ML-r2SCAN+rVV10 gives Imm2 Cu2SnTe3(010) on Pnma SrV2O6(001), fit 3 (remark: this method failed a lab check) an ideal work of separation of 0.29 J/m².
ML-r2SCAN+rVV10 predicts that Fm-3m Co2FeAl(110) on I41/a SrWO4(001) (remark: this method failed a lab check) has an ideal work of separation of 0.77 J/m².